These calculated values have been blurred a little, so none is exact

Q: What does approximate HSE06 give for Al on Zn's site next to interstitial H in InGaZnO4 in P2/m (an ordered alloy)?
A: The association energy for Al_Zn(+1) + H_i(+1) → Al_Zn–H_i(+2) is -0.43 eV.

Task: estimate the approximate HSE06 result for As at a N site next to a Li_Ga substitution in wurtzite GaN (remark: As_N–Li_Ga can rearrange into a lower defect).
Answer: binding energy of the 0 complex 2.69 eV